1. Ca₃Sb₂W₄N₆O₉ (P2₁/c): ML-HSE06 static permittivity 17.1
2. SnCl₂ (Pnma): ML-r²SCAN and r²SCAN+rVV10 static permittivity 44.8
3. Er₂SiTeS₄ (P1̄): ML-r²SCAN and r²SCAN+rVV10 static permittivity 13.9
4. Hf2TiO6 (R-3m): ML-r²SCAN static permittivity 45.2
5. MgHfSe₃ (Cmc2₁): ML-r²SCAN+rVV10 static permittivity 19.6
6. Mg₄Cd₄WSO₁₂ (C2/c): ML-r²SCAN+U and HSE06 static permittivity 15.4
7. RaTb2PdO5 (P4/mbm): ML-r²SCAN static permittivity 22.3
8. Ba₂MgIrO₆ (Cm): ML-r²SCAN and HSE06 static permittivity 18.9
9. NbV₂FeCoO₁₀ (P4₂nm): ML-r²SCAN+U and HSE06 static permittivity 52.6
10. BaCaNb₈O₂₂ (P6₃22): ML-r²SCAN static permittivity 106
11. K₂PdCl₄ (P4/mmm): ML-r²SCAN and r²SCAN+rVV10 static permittivity 4.62
12. Bi₂MnF₁₂ (P2/c): ML-r²SCAN+U and HSE06 static permittivity 9.1
13. Ca₂SiO₄ (Pnma): ML-r²SCANh static permittivity 7.3
14. SrPdTeO6 (P-31c): ML-r²SCAN static permittivity 9.6
15. Li₃NbO₄ (C2/c): ML-HSE06 static permittivity 19.5
16. Li2TiF6 (R3): ML-r²SCAN static permittivity 7.2
17. Sr₂YMoO₆ (P2₁/c): ML-r²SCAN+U and HSE06 static permittivity 28.0
18. AuInSnS3 (Cmcm): ML-r²SCAN and r²SCAN+rVV10 static permittivity 38.1
19. MgZn₄S₅ (I4̄m2): ML-r²SCAN and r²SCAN+rVV10 static permittivity 8.0
20. Ni₂SiO₄ (Pnma): ML-r²SCAN+U static permittivity 7.3
21. ZnHgTeS (P1̄): ML-r²SCAN static permittivity 16.1
22. BaSi₂(PO₄)₂ (P3̄): ML-r²SCAN+U and HSE06 static permittivity 6.9
23. Gd₄O₄(BO₃)Cl (P2₁/c): ML-r²SCAN static permittivity 16.2
24. K₂SrCeSe₄ (P2/m): ML-r²SCAN and r²SCAN+rVV10 static permittivity 12.3
25. AgLuCl₄ (I4₁/a): ML-r²SCAN static permittivity 9.0
26. KAl₃S₄(SH)₂ (R3m): ML-r²SCAN static permittivity 10.0
27. Ca₃Al₂O₆ (P1): ML-HSE06 static permittivity 11.7
28. Mg₅Mn₃O₈ (R3̄m): ML-r²SCAN+U, with HSE06's ε∞ static permittivity 12.6
29. YO₃ (I4/mcm): ML-r²SCAN, with HSE06's ε∞ static permittivity 13.9
30. K₂MnF₆ (P3̄m1): ML-r²SCAN+U and HSE06 static permittivity 6.33
31. AlVO₄ (Pa3̄): ML-r²SCAN static permittivity 6.32
32. TiCoSb (F4̄3m): ML-r²SCAN static permittivity 29.1